# Learned estimates of DFT results for known or invented materials (not simulated directly)

Calculations on Sr3Se2S (Cmcm, orthorhombic) with ML-r2SCAN+rVV10 yield a mean atomic volume of 30.4 Å³/atom.